Crystal; Theory; Remark; Unrelaxed work of adhesion [J/m²]
crystalline ZrN/SiO2 interface; ML-r²SCAN; a learned potential made the glass; 1.42
Ta3Ru/SiO2 interface; ML-r²SCAN; a learned potential made the glass; 2.25
largely disordered NiTa/HfO2 interface; ML-r²SCAN; a learned potential made the glass; 3.52
W3Fe/HfO2 interface; ML-r²SCAN; a learned potential made the glass; 3.01
crystalline Ti3HfC4/ZrO2 interface; ML-r²SCAN; a learned potential made the glass; 1.99
largely disordered BeW/ZrO2 interface, with 7 interfacial O atoms per nm²; ML-r²SCAN; a learned potential made the glass; 2.70
AgZr/ZrO2 interface; ML-r²SCAN; a learned potential made the glass; 2.53
NbRu on amorphous Al2O3 with 4.5 O/nm² between them; ML-r²SCAN; a learned potential made the glass; 2.49
Ga3Ti on amorphous HfSiO4 with 7 O/nm² between them; ML-r²SCAN; a learned potential made the glass; 1.88
crystalline HfMoN2/Al2O3 interface, with 4.5 interfacial O atoms per nm²; ML-r²SCAN; a learned potential made the glass; 4.24
crystalline Zr3MoC4/HfO2 interface; ML-r²SCAN; a learned potential made the glass; 1.80
crystalline Lu/Al2O3 interface; ML-r²SCAN; a learned potential made the glass; 4.83
crystalline Ta3NbN4/HfO2 interface; ML-r²SCAN; a learned potential made the glass; 1.40
crystalline CuIrN2 on amorphous HfO2; ML-r²SCAN; a learned potential made the glass; 1.85
Zn3Ag/SiO2 interface; ML-r²SCAN; a learned potential made the glass; 0.12
crystalline In3Ti/Al2O3 interface; ML-r²SCAN; a learned potential made the glass; 0.95